Estimated by a model fitted to DFT

* Fd-3m LaRh$_2$ (110) on Pnma YF$_3$ (010): ML-predicted r2SCAN+rVV10 (remark: this method failed a lab check: work of separation) interface separation energy 0.73 J m-2
* I-43d Bi$_4$Ge$_3$O$_{12}$ (110) on Fm-3m RbI (110): ML-predicted r2SCAN+rVV10 interface separation energy 0.62 J m-2
* Cmmm Ta$_5$B$_6$ (010) on P6/mmm LaZn$_5$ (11-21): ML-predicted r2SCAN+rVV10 interface separation energy 3.53 J m-2
* R-3 Mo3Te4(01-12) on P-3m1 PtTe2(0001): ML-predicted r2SCAN+rVV10 interface separation energy 0.28 J m-2